Values estimated by a neural network:

intermetallic Ti13In3 in Amm2 by ML-GGA-PBEsol → bulk modulus B0 114 GPa
intermetallic Y2Zn5FeRu5 in Ibam by ML-r2SCAN meta-GGA → bulk modulus B0 141 GPa
Sc2V4Tc3C3 (scandium vanadium technetium carbide) in P3m1 by ML-r2SCAN meta-GGA → bulk modulus B0 220 GPa
TiV2O4 (titanium vanadium oxide) in Pnma by ML-r2SCAN+U → bulk modulus B0 148 GPa